# Estimates from a network trained on simulations (not first-principles results)

Calculations on amorphous Al47Si40Y13 oxide with ML-DFT-r2SCAN (remark: a learned potential made the glass) yield a predicted gap with tail states of 4.51 eV.